Machine-learning estimates, not calculations

At the ML-HSE06 hybrid DFT level, the complex formed by a tantalum atom occupying a zirconium lattice site and a tin atom occupying a zirconium lattice site (Ta_Zr–Sn_Zr) in monoclinic ZrO2 (P2_1/c) (remark: shallow levels aren't counted) shows a transition level ε(1+/1-) measured from the VBM of 4 eV.
At the surrogate HSE06 hybrid DFT level, the complex formed by a fluorine atom occupying a nitrogen lattice site and an arsenic atom occupying a boron lattice site (F_N–As_B) in h-BN (P6_3/mmc) (remark: shallow levels aren't counted) shows a transition level ε(0/1-) measured from the VBM of 4.63 eV.
At the ML-predicted HSE06 hybrid DFT level, the complex formed by a potassium atom occupying a hafnium lattice site and a carbon atom occupying an oxygen lattice site (K_Hf–C_O) in HfZrO4 (Pc) (compositionally ordered alloy) shows a binding energy Eb for (C_O-K_Hf) (q = -3) from C_O (q = 0) + K_Hf (q = -3) (isolated defects minus complex) of 0.87 eV.
At the estimated r2SCAN meta-GGA level, diffusion of the Pd_C-v_C complex in rock-salt TaC shows a migration barrier of 3.89 eV.
At the estimated HSE06 hybrid DFT level, the complex formed by a hydrogen interstitial defect and a titanium atom occupying a germanium lattice site (H_i–Ti_Ge) in alpha-quartz GeO2 shows a binding energy Eb for (Ti_Ge-H_i) (q = +1) from Ti_Ge (q = 0) + H_i (q = +1) (isolated defects minus complex) of 0.15 eV.
At the surrogate HSE06 hybrid DFT level, the complex formed by a chromium interstitial defect and a sulfur atom occupying a nitrogen lattice site (Cr_i–S_N) in AlN shows a binding energy Eb for neutral defects (isolated defects minus complex) of 0.88 eV.
At the ML-predicted HSE06 hybrid DFT level, the complex formed by a copper interstitial defect and a palladium substitutional (Cu_i–Pd_Si) in Si shows a binding energy Eb for p-type limit, EF = Ev (isolated defects minus complex) of 0.09 eV.
According to surrogate r2SCAN meta-GGA, diffusion of the Ag_Nb-v_Nb complex in Nb has a migration barrier of 1.05 eV.